Predictions of a model fitted to DFT for real and hypothetical materials (not first-principles results):

We ran ML-r2SCAN meta-GGA on Sc2HfTiAs4 (P2/m) and found that its bulk resistivity at room temperature is 28.7 μΩ·cm.
We ran ML-r2SCAN meta-GGA on HfY4N5(100) surface (I4/m) and found that its WF is 1.69 eV.
We ran ML-DD-RSH-CAM on a V(F) center in cubic perovskite cesium trifluorozincate (remark: further charges may be stable) and found that its donor level (+/0) above Ev is 7.55 eV.
We ran ML-r2SCAN meta-GGA on the Nb–Mn exchange defect in MnNbSe2 (P6_3/mmc) (charge: 0) and found that its site-exchange energy for two neighboring atoms is 2.00 eV.
When Rb5PdS5 (C2/m) is calculated with ML-r2SCAN meta-GGA, the estimated band gap is 0.00 eV.
We ran ML-r²SCAN+rVV10 on Fm-3m TiN(100) on Cmmm BiTi8O7(010) (remark: this method failed a lab check) and found that its W_sep is 2.09 J m-2.
We ran ML-r2SCAN meta-GGA on Hf3C(130) surface (Cmcm) and found that its WF is 3.85 eV.
When the In (101)/single-layer MoSSe (S side down) junction is calculated with ML-r²SCAN+rVV10, the work of separation without relaxation is 0.49 J m-2.
We ran ML-HSE06 hybrid DFT on Ac8Mg3GaSi3N15 (P-1) and found that its estimated band gap is 2.48 eV.
We ran ML-r²SCAN+rVV10 on Nb3Zn2CdSe10S5 (P-4m2) and found that its intraband plasma frequency is 1.81 eV.
We ran ML-r²SCAN+rVV10 on K2Gd3Tl3Te4Se4 (P-1) and found that its electron effective mass m* is 1.04 m_0.
When Cs2K4Cu3Cl12 (Cmce) is calculated with ML-r²SCAN+rVV10, the electron effective mass m* is 8.7 m_0.
We ran ML-r2SCAN meta-GGA on a dilute Co solute in Cu (Fm-3m) and found that its solution enthalpy referenced to the pure solute element is 0.53 eV.
When amorphous Zr52Y39Al9 oxide is calculated with ML-r²SCAN+rVV10 (remark: a learned potential made the glass), the ΔEf is -3.72 eV atom⁻¹.
We ran ML-r²SCAN+rVV10 on KLaO2 (10-14)/NdRhO3 (100) (remark: this method failed a lab check) and found that its W_sep is 1.14 J m-2.
When Fm-3m PtIn2(111) on R-3m Bi2Se3(0001) is calculated with ML-r²SCAN+rVV10 with HSE06 band edges (remark: this method failed a lab check), the Schottky barrier to the conduction band is -0.92 eV.
When SrSc2F8(201) surface (C2) is calculated with ML-r2SCAN meta-GGA, the ionization potential is 9.34 eV.
When a P(S) center in Li2CdSiS4 (Pmn2_1) is calculated with an ML model of the study of a defect (r²SCAN+rVV10, against HSE06's band edges) (remark: further charges may be stable), the mid-gap defect formation energy in the most favourable chemical-potential limit is 1.40 eV.
We ran ML-r²SCAN+rVV10 on CuMg2InSe4 (Cm) (remark: without LO-TO splitting) and found that its highest phonon wavenumber at q = 0 (without LO–TO splitting) is 309 cm⁻¹.
When Zr2TiNb5Co6(112) surface (I4/mmm) is calculated with ML-RPBE, the S adsorption energy (RPBE) is -3.20 eV.
We ran ML-r²SCAN+D3 on amorphous Ge35Si13Se34Te18 (remark: a learned potential made the glass) and found that its estimated bandgap energy with band tails omitted is 1.37 eV.
We ran ML-HSE06 hybrid DFT on C2H10Sb2Ge4N2O12(-111) surface (P-1) (from the bulk band edges) and found that its ionization potential is 7.27 eV.
We ran ML-r²SCAN+U on ZnSn(AlO3)2 (R-3) (remark: without LO-TO splitting) and found that its highest phonon wavenumber at q = 0 (without LO–TO splitting) is 745 cm⁻¹.
When Sr2ScMnPd9Se6 (R-3m) is calculated with ML-r²SCAN+rVV10, the K0 is 91 GPa.